Values estimated by a neural network for materials that may not exist (not first-principles results):

When a ZrSe₃(101)/InP(110) stack is calculated with ML-r²SCAN+rVV10 (remark: this method failed a lab check), the work of separation is 0.51 J/m².

We ran ML-r²SCAN with HSE06's shift on amorphous Hf72Sr25Al3 oxide (remark: a learned potential made the glass; this method failed a lab check) and found that its predicted Tauc gap is 5.54 eV.

When a (0 2 1)-oriented Rb₂TaCu₃SnTe₇ surface in C2/m is calculated with ML-DFT-r2SCAN, the surface energy is 0.16 J/m².

We ran ML-r²SCAN with HSE06 band edges on Rh₂P on a 3C-SiC(001) substrate (remark: this method failed a lab check) and found that its electron barrier is 0.62 eV.

When the (0 0 1) surface of Y-Co-Cu compound Y₃Co₂Cu in Pnma is calculated with ML-DFT-r2SCAN, the work function is 3.03 eV.

We ran ML-DFT-r2SCAN on the calcium ruthenium oxide CaRu₂O₆ in P321 (T = 300 K) and found that its isotopically pure lattice thermal conductivity is 8.5 W/(m K).

When a (1 1 1̄)-oriented glauberite sodium calcium sulfate surface (from the bulk band edges) is calculated with ML-DFT-r2SCAN, the ionization energy is 6.83 eV.

We ran ML-RPBE on the (001) surface of Mn5SiGe2 in I4/mcm and found that its adsorption energy of O by RPBE is -0.52 eV.